the Cr(110)/SiC(110) (zinc blende type) interface was studied in ML-r2SCAN+rVV10 (remark: this method failed a lab check), where its work of separation equals 3.90 J/m².